Machine-learning estimates, not calculations

Crystal & Symmetry & System & Method & Kinetic barrier to long-range diffusion [eV] \\
\hline
GaSb & F-43m & mobile interstitial Mo with charge +1, zinc-blende & ML-estimated r2SCAN & 0.97 \\